According to ML-r²SCAN, Ga₃Th₂Si₆NO₁₉ (space group I4̄2m) has an orientation-averaged linear expansion coefficient α(300 K) of 2 ppm/°C.
According to ML-r2SCAN, quasi-harmonic to first order, InAl₃Li₈Se₁₂ (space group P4/mmm) has a r2SCAN-calculated average linear thermal expansivity at T = 300 K of 24 ppm/°C.
According to ML-r²SCAN, NiScGe (space group Pnma) has an orientation-averaged linear expansion coefficient α(300 K) of 11 ppm/°C.
At the ML-r²SCAN level, Pd₃SnGa₇Al₂₁ (space group P1̄) shows an orientation-averaged linear expansion coefficient α(300 K) of 16 ppm/°C.
According to ML-r2SCAN, quasi-harmonic to first order, Ir₇Ca₃As₂ (space group R3̄m) has a r2SCAN-calculated average linear thermal expansivity at T = 300 K of 10 ppm/°C.
According to ML-r2SCAN+rVV10, Bi₄AgSr₆Ba₂K₃ (space group Cm) has an orientation-averaged linear expansion coefficient α(300 K) of 20 ppm/°C.
At the ML-r2SCAN, quasi-harmonic to first order level, SnCuNi (space group R3̄m) shows a r2SCAN-calculated average linear thermal expansivity at T = 300 K of 16 ppm/°C.
According to ML-r2SCAN, quasi-harmonic to first order, HgAl4As4S (space group R3m) has a r2SCAN-calculated average linear thermal expansivity at T = 300 K of 5 ppm/°C.